Estimates, from a fitted model

Table. ML-estimated forbidden gap [eV].
Ca3B1.58Al0.42O6 6.21
NaSrLaS₃ (sodium strontium lanthanum sulfide) 3.56
SnSe₀.₅Te₀.₅ 0.42
LiGaB14 1.87
RbCd₂Br₃ (rubidium cadmium bromide) 3.15
Na3Ni0.4Co0.6O 1.37
Mg0.65Cu0.35Ti2O5 (Cmcm) 2.16
AgGa₃As₂Se₂ 1.17